1. bilayer ScPSe4: ML-r²SCAN+rVV10 (remark: this method failed a lab check) separation work 0.249 J/m²
2. bilayer LuCl3: ML-r²SCAN+rVV10 (remark: this method failed a lab check) separation work 0.169 J/m²